Ir(100) (Fm-3m) on a Ni<sub>3</sub>C(01-12) (R-3c) substrate by ML-r2SCAN+rVV10 (remark: this method failed a lab check) -> interface separation energy 4.93 J/m^2
Ta<sub>2</sub>C (100) surface (space group No. 141) by an ML model of the study of adsorption in HSE06 (starting from r2SCAN's structures) -> sulfur adsorption energy calculated with the HSE06 hybrid functional -3.63 eV
Im-3m W(100) on F-43m YNiBi(100) by ML-r2SCAN+rVV10 (remark: this method failed a lab check) -> interface separation energy 3.49 J/m^2
YSc3Se6 (space group P21/m), Mg on Sc's site, in the growth that favours it most by ML-r2SCAN with HSE06 band edges (remark: further charges may be stable) -> defect formation energy at mid-gap 0.06 eV
TiMoNi14 (space group P4/mmm), neutral Ni vacancy, Ni-rich by ML-r2SCAN -> energy of formation 1.25 eV
BaAg<sub>2</sub>As<sub>2</sub> (001) surface (space group No. 139) by ML-r2SCAN -> surface energy γ 0.61 J/m^2
Ba<sub>6</sub>RhZn<sub>2</sub> (001) surface (space group No. 14) by an ML model of the study of adsorption in HSE06 (starting from r2SCAN's structures) -> HSE06 adsorption energy of CH<sub>3</sub> 0.33 eV
junction between La<sub>0.5</sub>Bi<sub>0.5</sub>Sc<sub>0.75</sub>In<sub>0.25</sub>O<sub>3</sub> and Ba<sub>0.5</sub>Pb<sub>0.5</sub>Hf<sub>0.75</sub>Ti<sub>0.25</sub>O<sub>3</sub>, pseudomorphic on Ba<sub>0.5</sub>Pb<sub>0.5</sub>TiO<sub>3</sub>(001) by an ML model of a dielectric-dependent hybrid + SOC (remark: this method failed a lab check) -> CBO (second layer relative to the first layer) -0.55 eV
Nb(110) on Ni2B(112) (CuAl2 structure) by ML-r2SCAN+rVV10 (remark: this method failed a lab check) -> work of interfacial separation per unit area 4.71 J/m^2
La<sub>5</sub>PdAu<sub>2</sub> (space group No. 55) by ML-r2SCAN -> ħω_p 2.26 eV
amorphous Ge18Si25Se21Te36 by ML-r2SCAN with HSE06's shift (remark: a learned potential made the glass; this method failed a lab check) -> estimated Tauc gap 1.09 eV
Pm-3m AuZn(100) on P212121 Ag2SiO3(010) by ML-r2SCAN+rVV10 with HSE06 band edges (remark: this method failed a lab check) -> electron barrier height 0.49 eV
non-crystalline SiBO<sub>x</sub>N<sub>y</sub> (Si:B = 79:21, O:N = 84:16) by ML-r2SCAN (remark: a learned potential made the glass) -> low-frequency dielectric constant 4.18
non-crystalline Ga<sub>0.77</sub>Te<sub>0.23</sub> by ML-r2SCAN+D3 (remark: a learned potential made the glass) -> estimated band gap (tail states excluded) 1.46 eV
ordered MgSnAs<sub>1.5</sub>P<sub>0.5</sub> (space group No. 5), aluminum atom occupying a tin lattice site (AlSn) by ML-r2SCAN+rVV10 with HSE06 band edges (remark: further charges may be stable) -> (0/-) level relative to the valence band maximum 0.02 eV
Ba<sub>3</sub>Fe(CN)<sub>3</sub> (0001) surface (space group No. 176), from the bulk band edges by ML-r2SCAN -> ionization potential (IP) 2.08 eV